Estimates, from a fitted model

For each compound: ML-estimated volume per atom [Å³]; ML-estimated Debye temperature [K]
Li2CoP4H16C2O16: 9.46 403
K0.89Na0.11MgF3 (Pm-3m): 12.76 546
Li₃GdH₆ (R3̄): 9.42 529
CdZn₄Te₄S: 27.3 217
K2SCl6: 26.1 202
GdNi₂Ag₅Te₄O₁₈: 12.81 330
KCu₃Ru₄O₁₂: 10.47 510
Ga₆Fe₂₃: 12.33 386
PH₅PtNO₄F: 9.77 299
ScFeCo2O5: 10.83 504
Pb₀.₉₅Si₀.₀₅O₂ (P3₁21): 13.90 273
CsHf₂P₃O₁₂: 14.63 415
NdAlTeH₅N: 14.60 282
ErGe₂Si₂: 19.23 342
Er₅Mg₂Ge₄: 22.5 314